Approximate values from a learned model for materials that may not exist (not calculations).

| Formula | Symmetry | Theory | −ε′/ε″ (633 nm) |
|---|---|---|---|
| Sr$_2$Mg$_{21}$Ga$_{12}$Cu$_7$ | P-42m, no. 111 | ML-r2SCAN | 0.47 |
| PtAg$_5$ | Cmmm, no. 65 | ML-r2SCAN | 0.94 |